Approximate values: calculated results with some random noise added.

For a system consisting of diffusion of the C_Si-V_Si complex in Si (No. 227, diamond-cubic, q=-1, unpaired electrons: 1), the approximate HSE06 hybrid DFT highest solute-jump saddle-point energy Esp is 2.54 eV.
The approximate r2SCAN meta-GGA value of the highest solute-jump saddle-point energy Esp for diffusion of the Si_Al-V_Al complex in aluminum nitride (AlN) (No. 186, wurtzite, q=-2) is about 3.91 eV.
The highest solute-jump saddle-point energy Esp that approximate r2SCAN meta-GGA assigns to Sc migration by the vacancy mechanism in GaP (F-43m, zinc-blende, on Ga's site, paired with a vacancy of Ga, charge -3) is about 0.0 eV.
For diffusion of the N_C-V_C complex in SiC (No. 186, 4H, q=+2, unpaired electrons: 1), approximate HSE06 hybrid DFT gives the highest solute-jump saddle-point energy Esp as about 4.21 eV.
The approximate r2SCAN meta-GGA prediction for the highest solute-jump saddle-point energy Esp of Li migration by the vacancy mechanism in ZnSe (F-43m, zinc-blende, on Zn's site, paired with a vacancy of Zn, charge -3) (remark: The guest and the vacancy have formal charges of one sign, so they may repel, and be kept together only by the definition) is about 0.33 eV.
Based on approximate HSE06 hybrid DFT, the highest solute-jump saddle-point energy Esp for diffusion of the N_Si-V_Si complex in SiC (No. 186, 4H, q=-2, unpaired electrons: 1) is estimated at 4.75 eV.
